Compound, Space group, Case, Theory, Remark, Result
Fm-3m Ag(111) on P-421m BaTe3(001), -, -, ML-r2SCAN+rVV10 with HSE06 band edges, this method failed a lab check, φBn 0.25 eV
LiH(100)/PdGe(111) stack, -, -, ML-r2SCAN+rVV10, this method failed a lab check, work of separation (WoS) 1.04 J m⁻²
La0.56Al0.42P0.02O1.52 glass, -, -, ML-r²SCAN, a learned potential made the glass, static k value 18.1
Au5Rh6Ag2Ti2Mg9, R3m, -, ML-r²SCAN, -, estimated band gap 0.00 eV
Ti11W57Zr32 glass, -, -, ML-r²SCAN, a learned potential made the glass, dens. 12.59 g/cm3
CuMgP2O7, C2, (101) surface, ML-r²SCAN, -, specific surface energy 0.86 J m⁻²
intermetallic Y5Sn3Bi8, R-3m, -, ML-r²SCAN, -, intrinsic resistivity at 300 K 47 μΩ·cm
Si0.87Hf0.13O2 glass, -, -, ML-r²SCAN, a learned potential made the glass, static k value 4.71
WSnMgBaO6, R3m, -, ML-r²SCAN, -, mh* 2.67 m₀
Sc5Sn3 on a 4H-SiC(0001) substrate, -, -, ML-r²SCAN, -, specific interface energy γi 1.43 J m⁻²
LiMg2N2 (lithium magnesium nitride), P-3m1, -, ML-GGA-PBEsol, -, E_form -0.45 eV atom⁻¹
intermetallic Y3Fe6CoNi2, R-3m, -, ML-r²SCAN, -, intrinsic resistivity at 300 K 34.0 μΩ·cm
C12H20BPSi, P21, -, ML-HSE, -, ε_inf 2.66
HgBeSi2As4, I-4, -, ML-r²SCAN, -, ε(0) 14.1
LiTb5S8, I-4, -, ML-HSE, 4f levels left out, estimated band gap 2.69 eV
Ga2SrBaTe2Se9, P21212, "Se vacancy, in the growth that favours it most", ML-r2SCAN+rVV10 with HSE06 band edges, further charges may be stable, midgap formation energy 0.93 eV
Tb3ONS2, C2/m, -, ML-r²SCAN, -, ε_inf 5.55
intermetallic NbLi2Ti7, I4/mmm, -, ML-r²SCAN, -, K0 82 GPa
intermetallic TiTaFeAl3, R-3m, -, ML-r²SCAN, -, K0 148 GPa
Tl3SbS3, P213, -, ML-r²SCAN, -, ε_inf 8.8
ErIn2O4I, P4/mmm, -, ML-r²SCAN, without LO-TO splitting, ω_max(Γ) 613 cm^-1
VS2/MoSSe monolayer (S side down) junction, -, -, ML-r2SCAN+rVV10 with HSE06 band edges, this method failed a lab check, φBn 1.11 eV
AgNb2PS10, C2/c, "neutral P vacancy, P-rich", ML-r2SCAN+rVV10, -, ΔEf 2.67 eV
amorphous Ge20Sb11Se69, -, -, ML-r2SCAN+rVV10, a learned potential made the glass, Young's modulus 15.0 GPa